Calculated results with some random noise added

approximate HSE06 predicts that the S_C-C_i pair in C (Fd-3m) (remark: the host may rearrange around S_C–C_i(-1)) has a binding energy (positive if they attract) (S_C(0) + C_i(-1) → S_C–C_i(-1)) of 5.54 eV.

approximate HSE06 gives lanthanum on the hafnium site in monoclinic HfO2 (remark: the host may rearrange around La_Hf(+1); the host may rearrange around La_Hf(+2)) a transition level above valence band (+2/+1) of 0.36 eV.

approximate HSE06 predicts that interstitial Ti atoms, q = +1 in GaP (zinc-blende, unpaired electrons: 3) has a rate-limiting migration barrier (in all three dimensions) of 1.57 eV.

approximate HSE06 predicts that C on N's site next to O on N's site in cubic BN (remark: at or just beyond a band edge in HSE06) has a 0/-2 ionization level above the VBM of 5.67 eV.

approximate HSE06 gives Si on the N sublattice in the first coordination shell of Hf substituting for Si in β-Si3N4 (P63/m) (remark: some electrons of Hf_Si–Si_N(-3) may be the host's own) a location of ε(-2/-3) above the valence band edge of 4.86 eV.

approximate HSE06 gives Si on Al's site next to Si on Al's site in wurtzite AlN a binding energy in the neutral charge state of 0.45 eV.

approximate HSE06 gives Si on B's site next to interstitial H in zinc-blende BAs a binding energy for E_F pinned at the conduction band's bottom of 1.22 eV.

approximate HSE06 gives the first-neighbour pair formed by a single Mg atom replacing Al and Zr occupying one Al site in corundum (Al2O3) a ε(+1/0) referenced to the valence band edge of 0.65 eV.

approximate HSE06 predicts that a nearest-neighbor pair of a missing silicon atom and a carbon atom occupying a silicon site in 3C-SiC (remark: C_Si–v_Si can rearrange into a lower defect; v_Si can rearrange into a lower defect) has a E_B (neutral) of 0.62 eV.

approximate HSE06 gives Au on Si's site next to interstitial Li in diamond cubic Si (Fd-3m) a binding energy with the Fermi level at mid-gap of 0.27 eV.

approximate HSE06 gives a nearest-neighbor pair of a vacant oxygen site and fluorine at an oxygen site in hafnon, HfSiO4 a +1/-1 level, VBM-referenced of 5.77 eV.

approximate HSE06 gives F on O's site next to Si on Hf's site in Hf0.5Zr0.5O2 in hafnia's polar orthorhombic form, with Hf and Zr in alternate (001) planes (remark: some electrons of F_O–Si_Hf(-5) may be the host's own; F_O–Si_Hf(-5) may not be converged; some electrons of Si_Hf(-2) may be the host's own) a pair binding energy (F_O(-1) + Si_Hf(-2) + 2 e⁻ → F_O–Si_Hf(-5)) of 0.97 eV.

approximate HSE06 predicts that the nearest-neighbour pair of a single F interstitial and F at a site normally held by O in low quartz (SiO2) (remark: F_i can rearrange into a lower defect) has an energy gain upon F_O(-1) + F_i(-1) → F_O–F_i(-2) of -0.93 eV.

approximate HSE06 predicts that a complex of substitutional Ge on the Zr sublattice and N on the O site in baddeleyite (ZrO2) has a charge transition level (+4/+3) below the conduction band minimum of 4.34 eV.

approximate HSE06 predicts that B on Be's site next to F on O's site in wurtzite BeO (P63mc) (remark: B_Be–F_O can rearrange into a lower defect) has a 0/-1 level, VBM-referenced of 7.61 eV.

approximate HSE06 predicts that the F_O-V_O complex in MgO (Fm-3m) has a neutral complex dissociation energy of 0.05 eV.

approximate HSE06 predicts that Al on Si's site next to F on O's site in zircon, ZrSiO4 has an energy of the +1/0 transition above the valence band top of -0.55 eV.

approximate HSE06 gives the 1NN complex of O substituting for N with the V_Si defect in orthorhombic Si2N2O (remark: O_N–v_Si can rearrange into a lower defect; v_Si(-3) may not be converged; v_Si can rearrange into a lower defect) a binding energy (positive if they attract) (O_N(+1) + v_Si(-3) → O_N–v_Si(-2)) of 4.44 eV.

approximate HSE06 gives the Hf_In-V_O complex in bixbyite In2O3 an energy released by the reaction Hf_In(+1) + v_O(+1) → Hf_In–v_O(+2) of -0.59 eV.

approximate HSE06 gives the nearest-neighbour configuration of one Zn atom in place of a host In atom and the N_P substitutional defect in zinc-blende InP (F-43m) a binding energy, neutral complex from neutral partners of 0.26 eV.

approximate r2SCAN gives Au atom at an interstitial site with charge +3 in GeO2 (P42/mnm) (rutile) a rate-limiting migration barrier (along [0 0 1]) of 0.74 eV.

approximate r2SCAN predicts that interstitially diffusing Ar in the 0 charge state in hexagonal La2O3 has a rate-limiting migration barrier (within the (0 0 1) plane) of 0.69 eV.

approximate HSE06 gives a complex of F substituting for S and a F atom occupying a S site in 2H-MoS2 (remark: F_S–F_S(+2) has its parts in two layers) a transition level below conduction band (+2/+1) of 0.73 eV.

approximate HSE06 predicts that a complex of an extra F atom between lattice sites and P on the Ge sublattice at nearest-neighbour separation in SiGe, ordered as zinc blende (the real alloy is random) (remark: F_i can rearrange into a lower defect) has a binding energy of the neutral pair of 2.01 eV.

approximate HSE06 predicts that a nearest-neighbor pair of tantalum in place of one tin atom and gallium substituting for tin in rutile SnO2 has a reaction energy gain for Ga_Sn(0) + Ta_Sn(+1) → Ga_Sn–Ta_Sn(+1) of -0.16 eV.

approximate HSE06 predicts that interstitial hydrogen beside substitutional tungsten on the indium sublattice in InGaZnO4 (P2/m) (an ordered alloy) has a binding energy of the complex formed via W_In(+2) + H_i(+1) → W_In–H_i(+3) of -0.77 eV.